Task: estimate the ML-r²SCAN result for a (10-13) slab of magnesium manganese antimonide MgMn<sub>2</sub>Sb<sub>2</sub> (P-3m1, #164) (from the bulk band edges).
Answer: ionization potential 4.40 eV

Q: What does ML-r²SCAN+rVV10 give for amorphous 64.1ZrO<sub>2</sub>–27.2TeO<sub>2</sub>–8.7Nb<sub>2</sub>O<sub>5</sub> (mol%) (remark: a learned potential made the glass)?
A: The density is 5.27 g/cm³.

Task: estimate the ML-r²SCAN result for Bi and Dy on each other's sites in Dy3Au3Bi4 (I-43d) (charge: 0).
Answer: energy to exchange two nearby atoms 3.07 eV

Task: estimate the ML-r²SCAN result for Li<sub>2</sub>Ca<sub>5</sub>H<sub>4</sub>S<sub>2</sub>N<sub>4</sub> (P-42<sub>1</sub>m, #113).
Answer: shear modulus 36.1 GPa

Task: estimate the ML-r²SCAN result for Y3Co4Ga4 (I-43m).
Answer: plasma frequency 1.67 eV

Task: estimate the ML-r²SCAN with HSE06 band edges result for vanadium on the tin site in kesterite Cu<sub>2</sub>BeSnSe<sub>4</sub> (remark: further charges may be stable).
Answer: transition level above valence band (0/-1) 0.53 eV

Q: What does ML-r²SCAN+rVV10 give for ZnInAlTe<sub>2</sub>Se<sub>2</sub>(111) (P1, #1)?
A: The ionization potential is 5.62 eV.

Task: estimate the ML-r²SCAN result for a dilute solid solution of silicon in Pd.
Answer: heat of solution from its element -1.83 eV